Estimates from a network trained on simulations for possibly hypothetical materials (not simulated directly)

amorphous P39Sb16S45 / ML-DFT (r2SCAN) (remark: a learned potential made the glass) / low-frequency dielectric constant: 13.4
orthorhombic MnN3Nd2 (space group Immm), neutral Nd vacancy, Nd-rich chemical potentials / ML-DFT (r2SCAN) / ΔEf: 6.61 eV
GeS2 (space group P42/nmc), Sb on Ge's site / ML-r²SCAN+rVV10 with HSE06 band edges (remark: further charges may be stable) / charge-state transition level (0/−1) referenced to the VBM: 1.35 eV
orthorhombic AgAlMg2Te4 (space group Pmn2_1), (010) surface plane / ML-DFT (r2SCAN) / ionization energy: 5.77 eV
monoclinic Ag2NaP4Si (space group P2_1/c) / ML-r²SCAN+rVV10 / E_form: -0.19 eV per atom
amorphous Ba0.7Zr0.3O0.95N0.24 on GaN / ML-r²SCAN with hybrid band edges (remark: a learned potential made the glass; this method failed a lab check) / electron tunneling barrier: 0.78 eV
monoclinic FrLiPbS2 (space group C2/m), Pm at the Pb position / ML-hybrid DFT (HSE06) (remark: further charges may be stable; 4f levels left out) / charge-state transition level (+1/0) referenced to the VBM: 2.34 eV
cobalt(0001) bonded to barium fluoride (110) / ML-r²SCAN+rVV10 with HSE06 band edges / n-type SBH: 3.56 eV
diplatinum silicide (101)/iron diarsenide (101) stack / ML-r²SCAN+rVV10 (remark: this method failed a lab check) / work per unit area to separate the interface into two free surfaces: 2.29 J m⁻²
F-43m AlP(100) on P63/mmc Cr2AlC(0001) / ML-r²SCAN+rVV10 (remark: this method failed a lab check) / work per unit area to separate the interface into two free surfaces: 3.85 J m⁻²
WB on ZnO(000-1) / ML-r²SCAN with HSE06 band edges (remark: this method failed a lab check) / n-type SBH: -0.19 eV
a-SiO2 with a crystalline HfTiC2 metal gate / ML-DFT (r2SCAN) (remark: a learned potential made the glass) / unrelaxed work of separation: 0.96 J m⁻²